# Approximate values from a learned model for known or invented materials

At the ML model of a dielectric-dependent hybrid+SOC level, LaGaO3/In0.5Y0.5ScO3 on PrScO3(001) (remark: this method failed a lab check) shows a valence band offset of the first layer with respect to the second layer of 0.08 eV.

At the ML model of a dielectric-dependent hybrid+SOC level, the SrSnO₃/AgTaO₃ heterojunction on PrScO₃(001) (remark: this method failed a lab check) shows a valence band offset of the first layer with respect to the second layer of -1.16 eV.

According to an ML model of a dielectric-dependent hybrid+SOC, the β-Al₀.₇₅In₀.₂₅GaO₃/β-Al₀.₇₅Ga₁.₂₅O₃ heterojunction on β-Al₁.₅Ga₀.₅O₃(010) (remark: this method failed a lab check) has a valence band offset of the first layer with respect to the second layer of 0.07 eV.

According to an ML model of a dielectric-dependent hybrid+SOC, the La₀.₅Bi₀.₅Al₀.₇₅Sc₀.₂₅O₃/BiGaO₃ heterojunction on KTa₀.₅Nb₀.₅O₃(001) (remark: this method failed a lab check) has a valence band offset of the first layer with respect to the second layer of -0.64 eV.

According to an ML model of a dielectric-dependent hybrid+SOC, the PbZr₀.₂₅Ge₀.₇₅O₃/Sr₀.₅Ca₀.₅ZrO₃ heterojunction on SrSnO₃(001) (remark: this method failed a lab check) has a valence band offset of the first layer with respect to the second layer of 1.21 eV.

According to an ML model of a dielectric-dependent hybrid+SOC, SrSnO3/LaYO3 on SrZr0.5Hf0.5O3(001) (remark: this method failed a lab check) has a valence band offset of the first layer with respect to the second layer of -0.57 eV.

At the ML model of a dielectric-dependent hybrid+SOC level, the LaAl₀.₂₅Lu₀.₇₅O₃/PbHf₀.₅Ti₀.₅O₃ heterojunction on Ba₀.₅Pb₀.₅SnO₃(001) (remark: this method failed a lab check) shows a valence band offset of the first layer with respect to the second layer of -0.48 eV.

At the ML model of a dielectric-dependent hybrid+SOC level, the LaGaO₃/Na₀.₅Ag₀.₅TaO₃ heterojunction on Sr₀.₅Pb₀.₅HfO₃(001) (remark: this method failed a lab check) shows a valence band offset of the first layer with respect to the second layer of -0.35 eV.

At the ML model of a dielectric-dependent hybrid+SOC level, the SrZrO₃/Ba₀.₅Pb₀.₅Hf₀.₂₅Ge₀.₇₅O₃ heterojunction on SrSnO₃(001) (remark: this method failed a lab check) shows a valence band offset of the first layer with respect to the second layer of -0.92 eV.

According to an ML model of a dielectric-dependent hybrid+SOC, the NaNbO₃/BaTi₀.₇₅Ge₀.₂₅O₃ heterojunction on LSAT(001) (remark: this method failed a lab check) has a valence band offset of the first layer with respect to the second layer of -0.41 eV.

According to an ML model of a dielectric-dependent hybrid+SOC, the CaZr₀.₂₅Ti₀.₇₅O₃/BaSn₀.₂₅Ge₀.₇₅O₃ heterojunction on YAlO₃(001) (remark: this method failed a lab check) has a valence band offset of the first layer with respect to the second layer of -0.14 eV.

According to an ML model of a dielectric-dependent hybrid+SOC, β-In0.5Ga1.5O3/β-Ga2O3 on β-Ga2O3(010) (remark: this method failed a lab check) has a valence band offset of the first layer with respect to the second layer of 0.05 eV.

According to an ML model of a dielectric-dependent hybrid+SOC, the β-Al₁.₅In₀.₅O₃/β-Al₁.₂₅In₀.₂₅Ga₀.₅O₃ heterojunction on β-Al₀.₂₅In₀.₅Ga₁.₂₅O₃(010) (remark: this method failed a lab check) has a valence band offset of the first layer with respect to the second layer of -0.12 eV.

At the ML model of a dielectric-dependent hybrid+SOC level, the Ba₀.₅Pb₀.₅ZrO₃/SrHf₀.₂₅Sn₀.₇₅O₃ heterojunction on PbTiO₃(001) (remark: this method failed a lab check) shows a valence band offset of the first layer with respect to the second layer of 1.35 eV.

At the ML model of a dielectric-dependent hybrid+SOC level, K0.5Ag0.5NbO3/KNbO3 on LaAlO3(001) (remark: this method failed a lab check) shows a valence band offset of the first layer with respect to the second layer of 0.75 eV.

At the ML model of a dielectric-dependent hybrid+SOC level, the SrZrO₃/KTa₀.₅Nb₀.₅O₃ heterojunction on K₀.₅Ag₀.₅NbO₃(001) (remark: this method failed a lab check) shows a valence band offset of the first layer with respect to the second layer of -0.31 eV.

According to an ML model of a dielectric-dependent hybrid+SOC, NaTaO3/YGaO3 on SrTiO3(001) (remark: this method failed a lab check) has a valence band offset of the first layer with respect to the second layer of -0.16 eV.

According to an ML model of a dielectric-dependent hybrid+SOC, LaInO3/PbSnO3 on SrTiO3(001) (remark: this method failed a lab check) has a valence band offset of the first layer with respect to the second layer of -0.28 eV.

At the ML model of a dielectric-dependent hybrid+SOC level, the LaInO₃/KTaO₃ heterojunction on SrHfO₃(001) (remark: this method failed a lab check) shows a valence band offset of the first layer with respect to the second layer of 0.02 eV.

At the ML model of a dielectric-dependent hybrid+SOC level, the β-Al₀.₅In₀.₅GaO₃/β-Al₀.₇₅Ga₁.₂₅O₃ heterojunction on β-Al₀.₅In₀.₅GaO₃(001) (remark: this method failed a lab check) shows a valence band offset of the first layer with respect to the second layer of 0.19 eV.

At the ML model of a dielectric-dependent hybrid+SOC level, the CaSn₀.₅Ti₀.₅O₃/PbTi₀.₂₅Ge₀.₇₅O₃ heterojunction on PbSnO₃(001) (remark: this method failed a lab check) shows a valence band offset of the first layer with respect to the second layer of -1.26 eV.

According to an ML model of a dielectric-dependent hybrid+SOC, the β-AlGaO₃/β-Al₀.₅In₀.₅GaO₃ heterojunction on β-Al₀.₅Ga₁.₅O₃(−201) (remark: this method failed a lab check) has a valence band offset of the first layer with respect to the second layer of -0.64 eV.

At the ML model of a dielectric-dependent hybrid+SOC level, the AgNbO₃/Ba₀.₅Sr₀.₅GeO₃ heterojunction on SrZr₀.₂₅Ti₀.₇₅O₃(001) (remark: this method failed a lab check) shows a valence band offset of the first layer with respect to the second layer of 0.47 eV.

At the ML model of a dielectric-dependent hybrid+SOC level, the KTaO₃/NaTaO₃ heterojunction on K₀.₅Na₀.₅TaO₃(001) (remark: this method failed a lab check) shows a valence band offset of the first layer with respect to the second layer of 0.01 eV.

At the ML model of a dielectric-dependent hybrid+SOC level, the KTaO₃/Sr₀.₅Ba₀.₅HfO₃ heterojunction on KSbO₃(001) (remark: this method failed a lab check) shows a valence band offset of the first layer with respect to the second layer of 0.09 eV.

According to an ML model of a dielectric-dependent hybrid+SOC, the NaSbO₃/NaNb₀.₅Sb₀.₅O₃ heterojunction on LaGa₀.₅Sc₀.₅O₃(001) (remark: this method failed a lab check) has a valence band offset of the first layer with respect to the second layer of -0.23 eV.

At the ML model of a dielectric-dependent hybrid+SOC level, the La₀.₅Bi₀.₅Sc₀.₅In₀.₅O₃/LaAl₀.₅Y₀.₅O₃ heterojunction on BaHf₀.₂₅Ti₀.₇₅O₃(001) (remark: this method failed a lab check) shows a valence band offset of the first layer with respect to the second layer of 0.74 eV.

According to an ML model of a dielectric-dependent hybrid+SOC, the β-Al₁.₂₅Ga₀.₇₅O₃/β-Al₀.₇₅In₀.₂₅GaO₃ heterojunction on β-Al₀.₂₅In₀.₂₅Ga₁.₅O₃(010) (remark: this method failed a lab check) has a valence band offset of the first layer with respect to the second layer of -0.07 eV.

At the ML model of a dielectric-dependent hybrid+SOC level, the La₀.₅Bi₀.₅ScO₃/KTa₀.₇₅Nb₀.₂₅O₃ heterojunction on LSAT(001) (remark: this method failed a lab check) shows a valence band offset of the first layer with respect to the second layer of 1.26 eV.

At the ML model of a dielectric-dependent hybrid+SOC level, BaSnO3/Ba0.5Ca0.5Hf0.25Sn0.75O3 on KTaO3(001) (remark: this method failed a lab check) shows a valence band offset of the first layer with respect to the second layer of 0.06 eV.

At the ML model of a dielectric-dependent hybrid+SOC level, the KNbO₃/YAl₀.₂₅In₀.₇₅O₃ heterojunction on ZnZrO₃(001) (remark: this method failed a lab check) shows a valence band offset of the first layer with respect to the second layer of 0.11 eV.

According to an ML model of a dielectric-dependent hybrid+SOC, LaAl0.75Sc0.25O3/LaAlO3 on PbZr0.25Ge0.75O3(001) (remark: this method failed a lab check) has a valence band offset of the first layer with respect to the second layer of -0.04 eV.